Within ML-r²SCAN+U, VInO3 in P63cm is found to have an electron DOS effective mass of 3.1 m_0.
Within ML-r²SCAN, Ga3Fe2Si3 in Cm is found to have a saturation magnetization of 0.006 T.